ML-DFT-r2SCAN predicts that zirconium nitride fluoride (P2$_{1}$/c, No. 14) has a predicted min. direct gap (incl. SOC) of 2.8 eV.
ML-GW (G0W0 from r²SCAN) predicts that ZnGaON (Pca21) has a predicted min. direct gap (incl. SOC) of 2.9 eV.
ML-GW (G0W0 from r²SCAN) predicts that BaCaMgTe3 (Cmcm) has a predicted min. direct gap (incl. SOC) of 3.0 eV.
ML-r²SCAN+rVV10 predicts that PtRb$_{2}$S$_{2}$ (Immm, No. 71) has a predicted min. direct gap (incl. SOC) of 2.0 eV.
ML-r²SCAN+rVV10 predicts that Sr2AsBr (R-3m) has a predicted min. direct gap (incl. SOC) of 1.7 eV.
ML-DFT-HSE06 gives In$_{5}$RbTe$_{8}$ (C2/m, No. 12) a predicted min. direct gap (incl. SOC) of 1.0 eV.
ML-DFT-HSE06 predicts that C$_{12}$H$_{14}$N$_{10}$O (P$\bar{1}$, No. 2) has a predicted min. direct gap (incl. SOC) of 3.9 eV.
ML-r²SCAN+rVV10 gives HfGeTe$_{4}$ (Cmc2$_{1}$, No. 36) a predicted min. direct gap (incl. SOC) of 0.5 eV.
ML-DFT-r2SCAN gives Bi$_{6}$CoO$_{16}$S$_{2}$ (P$\bar{1}$, No. 2) a predicted min. direct gap (incl. SOC) of 2.2 eV.
ML-GW (G0W0 from r²SCAN) gives Mg$_{6}$GeSe$_{3}$S$_{4}$ (R3m, No. 160) a predicted min. direct gap (incl. SOC) of 3.1 eV.
ML-DFT-HSE06 predicts that Ga$_{2}$MgTe$_{3}$Se (P1, No. 1) has a predicted min. direct gap (incl. SOC) of 2.1 eV.
ML-DFT-r2SCAN predicts that Sr4NdLuU2O12 (P21/m) (remark: 4f levels left out) has a predicted min. direct gap (incl. SOC) of 1.3 eV.
ML-DFT-HSE06 predicts that Ta$_{2}$SiO$_{7}$ (C2/c, No. 15) has a predicted min. direct gap (incl. SOC) of 5.1 eV.
ML-DFT-r2SCAN predicts that SnCdRbCs (P2$_{1}$/m, No. 11) has a predicted min. direct gap (incl. SOC) of 0.6 eV.
ML-DFT-HSE06 predicts that GeNbOBr5 (I-42m) has a predicted min. direct gap (incl. SOC) of 1.8 eV.
ML-DFT-HSE06 gives HfLaCo2Bi2 (Pm) a predicted min. direct gap (incl. SOC) of 0.9 eV.
ML-DFT-HSE06 gives Ta3AsMo6O24 (R3) a predicted min. direct gap (incl. SOC) of 2.7 eV.
ML-DFT-HSE06 predicts that Sr3WO6 (P-1) has a predicted min. direct gap (incl. SOC) of 4.6 eV.
ML-r²SCAN+rVV10 gives Tl$_{3}$Th$_{2}$Rb$_{2}$At$_{12}$HBr$_{2}$ (P$\bar{1}$, No. 2) a predicted min. direct gap (incl. SOC) of 1.7 eV.
ML-DFT-HSE06 predicts that Ca$_{2}$SiO$_{6}$ (P4$_{2}$/mnm, No. 136) has a predicted min. direct gap (incl. SOC) of 4.8 eV.
ML-DFT-HSE06 predicts that NaLiCaBr4 (Pnma) has a predicted min. direct gap (incl. SOC) of 5.8 eV.
ML-DFT-r2SCAN predicts that Ge$_{5}$Te$_{6}$Se$_{9}$O$_{45}$ (P1, No. 1) has a predicted min. direct gap (incl. SOC) of 3.2 eV.
ML-DFT-r2SCAN predicts that RhTiAs (F$\bar{4}$3m, No. 216) has a predicted min. direct gap (incl. SOC) of 1.7 eV.
ML-r²SCAN+rVV10 predicts that Ga$_{2}$TlSbP$_{4}$Se$_{12}$ (R3m, No. 160) has a predicted min. direct gap (incl. SOC) of 1.5 eV.
ML-DFT-HSE06 predicts that Ag$_{2}$MgSb$_{2}$S$_{5}$ (R32, No. 155) has a predicted min. direct gap (incl. SOC) of 2.0 eV.
ML-DFT-HSE06 gives PbTl$_{2}$GeCl$_{6}$ (Cm, No. 8) a predicted min. direct gap (incl. SOC) of 2.9 eV.
ML-DFT-HSE06 gives NaRbI$_{2}$ (C2/m, No. 12) a predicted min. direct gap (incl. SOC) of 4.4 eV.
ML-GW (G0W0 from r²SCAN) gives Y$_{5}$O$_{2}$NS$_{4}$ (C2/m, No. 12) a predicted min. direct gap (incl. SOC) of 3.4 eV.
ML-DFT-HSE06 gives Cs8Na3LiTl10Cl24 (Fm-3m) a predicted min. direct gap (incl. SOC) of 3.7 eV.
ML-r²SCAN+rVV10 gives Sr2ZnBiP (P2_1/m) a predicted min. direct gap (incl. SOC) of 0.6 eV.
ML-DFT-HSE06 gives Ag$_{3}$Tb$_{2}$KTe$_{5}$ (Cmcm, No. 63) (remark: 4f levels left out) a predicted min. direct gap (incl. SOC) of 1.5 eV.
ML-r²SCAN+rVV10 predicts that antimony monoiodide (C2/m, No. 12) has a predicted min. direct gap (incl. SOC) of 0.8 eV.